rhombohedral CsICl6 (R-3m, no. 166) / ML-r2SCAN meta-GGA / r2SCAN gap without the coupling 2.37 eV
trigonal BaSn(AsO4)2 (P-3, no. 147) / ML-r2SCAN meta-GGA / r2SCAN gap without the coupling 3.69 eV